Estimates for ideal, clean interfaces

## Cmcm TaB(111) on Fm-3m SrSe(100)
ML-predicted r2SCAN+rVV10 results
remark: this method failed a lab check: work of separation
work of separation: 1.1 J m-2

## ThTe(111) (Pm$\bar{3}$m) on a Mo$_3$Si(110) (Pm$\bar{3}$n) substrate
ML-predicted r2SCAN+rVV10 results
work of separation: 3.5 J m-2

## TiC(100) (Fm$\bar{3}$m) on a Zr$_2$Ni(101) (I4/mcm) substrate
ML-predicted r2SCAN+rVV10 results
work of separation: 2.8 J m-2

## Sc$_3$InN(110) (Pm$\bar{3}$m) on an Ir(100) (Fm$\bar{3}$m) substrate
ML-predicted r2SCAN+rVV10 results
work of separation: 4.4 J m-2

## Cc Cu2SiSe3(010) on Cc Cu2GeSe3(010)
ML-predicted r2SCAN+rVV10 results
work of separation: 1.1 J m-2

## WB(112) (I4$_1$/amd) on a VB(010) (Cmcm) substrate
ML-predicted r2SCAN+rVV10 results
work of separation: 6.4 J m-2

## Cu$_3$TaS$_4$(110) (P$\bar{4}$3m) on a SiC(110) (F$\bar{4}$3m) substrate
ML-predicted r2SCAN+rVV10 results
work of separation: 1.4 J m-2

## R3m GeTe(11-20) on P63/mmc Na3As(0001)
ML-predicted r2SCAN+rVV10 results
work of separation: 0.8 J m-2

## RuB$_2$(001) (Pmmn) on a HfTe$_3$(001) (P2$_1$/m) substrate
ML-predicted r2SCAN+rVV10 results
work of separation: 1.5 J m-2

## Mo(110) on MoB2(10−14) (rhombohedral MoB2 structure)
ML-predicted r2SCAN+rVV10 results
remark: this method has passed no lab check, and failed one on pairs that react
work of separation: 4.4 J m-2

## Ti$_2$AlC(0001) (P6$_3$/mmc) on a Co(10$\bar{1}$0) (P6$_3$/mmc) substrate
ML-predicted r2SCAN+rVV10 results
work of separation: 4.7 J m-2

## FeRh(100) (Pm$\bar{3}$m) on a BaCeO$_3$(001) (Pnma) substrate
ML-predicted r2SCAN+rVV10 results
remark: this method failed a lab check: work of separation
work of separation: 2 J m-2

## TbZn(110) (Pm$\bar{3}$m) on a KTaO$_3$(110) (Pm$\bar{3}$m) substrate
ML-predicted r2SCAN+rVV10 results
remark: this method failed a lab check: work of separation
work of separation: 1.7 J m-2

## CaAg(010) (Cmcm) on an YB$_4$(100) (P4/mbm) substrate
ML-predicted r2SCAN+rVV10 results
work of separation: 1.9 J m-2

## Fm-3m Ni(110) on Cmcm InI(010)
ML-predicted r2SCAN+rVV10 results
remark: this method failed a lab check: work of separation
work of separation: 1.7 J m-2

## P63/mmc Pt2B(0001) on R-3m Sb(0001)
ML-predicted r2SCAN+rVV10 results
work of separation: 1.7 J m-2